crystal; symmetry; case; method; remark; result
HfZrCoSi2; C2/m; (102) surface; ML-DFT-r2SCAN; -; surface formation energy 2.19 J/m^2
ZnCs2GeS4; I-4; -; ML-r2SCANh; without LO-TO splitting; highest phonon wavenumber at q = 0 (without LO–TO splitting) 396 cm⁻¹
HgxMg1−xTe (x = 0.5625)/CdxMg1−xTe (x = 0.8125) heterojunction on a (001) CdTe substrate; -; -; ML-HSE06 with spin–orbit coupling; this method failed a lab check; conduction band discontinuity ΔE_c (positive if higher in Cd0.8125Mg0.1875Te) 0.46 eV
La5Si3/indium phosphide (110) interface; -; -; ML-DFT-r2SCAN; -; specific interfacial energy -1.49 J/m^2